Estimated by a model fitted to DFT

| Formula | Space group | Case | Method | Remark | Result |
|---|---|---|---|---|---|
| beta-Ga2O3 | C2/m | complex of a Cd_Ga substitution and interstitial F | ML-predicted HSE06 | shallow levels aren't counted | +1/0 ionization level above the VBM 0.41 eV |
| α-quartz SiO2 | - | vacancy of O next to interstitial F | surrogate HSE06 | shallow levels aren't counted | ε(+1/-1) above the valence band maximum 4.61 eV |
| zinc-blende CdTe | - | interstitial Au with charge -1 | ML-estimated HSE06 | - | diffusion barrier 0.76 eV |
| bulk 2H-MoS2 | - | B on Mo's site next to C on S's site | surrogate HSE06 | - | fixed-charge binding energy (q = 0) 1.04 eV |
| wurtzite AlN | - | Sr on Al's site next to Zn on Al's site | estimated HSE06 | - | binding energy of the complex formed via Sr_Al(0) + Zn_Al(0) → Sr_Al–Zn_Al(0) 0.69 eV |
| 4H-SiC | - | selenium substituting for carbon next to substitutional strontium on the silicon sublattice | surrogate HSE06 | shallow levels aren't counted | transition level above valence band (+1/0) 0.89 eV |
| bixbyite In2O3 | - | Y substituting for In adjacent to N at a site normally held by O | surrogate HSE06 | shallow levels aren't counted | depth of the +2/+1 level below the CBM 1.01 eV |
| α-Al2O3 | R-3c | Ni at an Al site beside Fe substituting for Al | estimated HSE06 | - | pair binding energy (Fe_Al(0) + Ni_Al(-1) → Fe_Al–Ni_Al(-1)) 0.24 eV |
| monoclinic HfO2 | - | Sr on the Hf sublattice in the first coordination shell of a single Ni interstitial | estimated HSE06 | shallow levels aren't counted | ε(+1/0) above the valence band maximum 1.46 eV |
| InP | F-43m | Al atom at an interstitial site with charge +3, zinc-blende | ML-r2SCAN | - | migration barrier 1.41 eV |
| rutile GeO2 | P42/mnm | empty O lattice site and one Li atom in place of a host Ge atom on neighbouring sites | ML-predicted HSE06 | - | binding energy (positive if they attract) (Fermi level at the conduction band's bottom) 1.17 eV |
| zinc-blende GaP | F-43m | first-neighbour pair formed by substitutional Ba on the Ga site and one Ni atom in an interstitial position | ML-predicted HSE06 | - | binding energy (positive if they attract) (between neutral defects) 0.79 eV |
| wurtzite BeO | - | Ti on Be's site next to Zn on Be's site | surrogate HSE06 | - | binding energy (positive if they attract) (Fermi level at the valence band's top) -1.2 eV |
| β-Si3N4 | P63/m | Hf on Si's site next to P on Si's site | ML-HSE06 | - | binding energy at E_F = mid-gap 0.27 eV |
| diamond cubic Si | - | substitutional Pd on the Si site and Ag occupying one Si site on neighbouring sites | ML-estimated HSE06 | shallow levels aren't counted | +1/0 level, VBM-referenced 0.32 eV |
| tetragonal TiSrO3 | I4/mcm, tetragonal | pair made of a La atom occupying a Sr lattice site and interstitial vanadium | ML-estimated DFT-HSE06 | - | pairing energy (La_Sr^• + vanadium_i^•• -> (La_Sr–vanadium_i)^•••, energy released on pairing) -0.08 eV |
| cubic BN | - | In_B-K_i complex | ML-predicted HSE06 | - | equilibrium binding energy at mid-gap 0.15 eV |
| cubic Sc2O3 | Ia-3 | Zn on Sc's site next to Zr on Sc's site | ML-HSE06 | - | fixed-charge binding energy (q = 0) 0.44 eV |
| germanium | - | Pd on the Ge site paired with Zn replacing a Ge atom | ML-HSE06 | - | complex binding energy with E_F at mid-gap 0.59 eV |
| hafnon (HfSiO4) | - | nearest-neighbor pair of Y at a Hf site and W in place of one Hf atom | estimated HSE06 | - | binding energy (positive if they attract) (W_Hf(-1) + Y_Hf(-1) → W_Hf–Y_Hf(-2)) -0.26 eV |
| baddeleyite (ZrO2) | - | Te_O substitutional defect in the first coordination shell of one Ge atom in place of a host Zr atom | ML-predicted HSE06 | - | energy lowering upon pairing, Ge_Zr(+1) + Te_O(+6) + h⁺ → Ge_Zr–Te_O(+8) 1.03 eV |
| hexagonal GaN | - | Nb on the Ga sublattice adjacent to the Si_Ga substitutional defect | estimated HSE06 | - | equilibrium binding energy at the valence band's top -0.84 eV |
| Mo | Im-3m | F hopping via vacancies, bcc, on Mo's site, paired with a vacancy of Mo | ML-predicted r2SCAN | - | diffusion barrier 1.15 eV |
| HfZrO4 | Pc | Be-on-Zr substitution paired with N occupying one O site at nearest-neighbour distance, an ordered alloy | ML-HSE06 | shallow levels aren't counted | energy of the +3/+2 transition above the valence band top 2.01 eV |
| Y3Al5O12 | - | W_int in the +6 charge state, garnet | ML-estimated r2SCAN | - | kinetic barrier to long-range diffusion 1.95 eV |
| TiO2 | P42/mnm | Ta interstitial in the +5 charge state, rutile | surrogate r2SCAN | - | migration barrier 1.32 eV |
| wurtzite ZnO | - | As substituting for O in the first coordination shell of a single Mg atom replacing Zn | surrogate HSE06 | shallow levels aren't counted | energy of the +2/+1 transition above the valence band top 0.38 eV |
| hexagonal La2O3 | - | C on the O site paired with Y substituting for La | surrogate HSE06 | - | binding energy (positive if they attract) (C_O(+2) + Y_La(0) → C_O–Y_La(+2)) 0.53 eV |
| C | Fd-3m | Bi_C-Mg_C pair | ML-predicted HSE06 | - | binding energy with the Fermi level at mid-gap 4.99 eV |
| tetragonal rutile SnO2 | - | Fe_i-H_i complex | ML-estimated HSE06 | shallow levels aren't counted | thermodynamic charge transition level (+3/+2) from the valence band 1.55 eV |
| crystalline InGaZnO4, with Ga and Zn ordered in rows | - | W at a site normally held by Ga paired with substitutional B on the In site at nearest-neighbour distance | ML-estimated HSE06 | shallow levels aren't counted | transition level above valence band (+2/+1) 2.63 eV |
| 2H-WSe2 | P63/mmc | complex of substitutional Li on the W site and the F interstitial at nearest-neighbour separation | estimated HSE06 | - | binding energy associated with Li_W(-2) + F_i(-1) → Li_W–F_i(-3) -0.1 eV |